Rough figures, taken from calculations and perturbed at random

compound	space group	system	functional	remark	result
bixbyite Y2O3	-	Ge_int [0]	approximate r2SCAN	-	migration barrier (in all three dimensions) 0.87 eV
ZrSiO4	I41/amd	nearest-neighbour configuration of a single H interstitial and the V_O defect	approximate HSE06	the atom fills the vacancy	+3/+1 charge-state transition energy above the VBM 1.74 eV
MoS2	P63/mmc	interstitial Zr atom [0], bulk 2H	approximate HSE06	In r2SCAN a form with the displaced host atom further from the guest, or the host further rearranged, lies up to 0.3 eV below the lowest compact form	migration energy (within the (0 0 1) plane) 1.01 eV
monoclinic HfO2	-	nearest-neighbor pair of a missing O atom and an Y atom occupying a Hf site	approximate HSE06	-	energy of the -1/-2 transition below the conduction band bottom -0.17 eV
wurtzite AlN	P63mc	first-neighbour pair formed by substitutional Ge on the Al site and the Li-on-Al substitution	approximate HSE06	at or just beyond a band edge in HSE06	-1/-3 charge-state transition energy above the VBM 5.1 eV
bixbyite In2O3	-	complex of magnesium replacing an indium atom and titanium substituting for indium	approximate HSE06	the host may rearrange around Mg_In–Ti_In(+2)	transition level above valence band (+2/+1) 0.37 eV
wurtzite ZnO	-	Ag on Zn's site next to Sn on Zn's site	approximate HSE06	-	binding energy, neutral complex from neutral partners 2.22 eV
monoclinic ZrO2	P21/c	Y on Zr's site next to interstitial H	approximate HSE06	-	energy gain upon Y_Zr(-1) + H_i(+1) → Y_Zr–H_i(0) -0.02 eV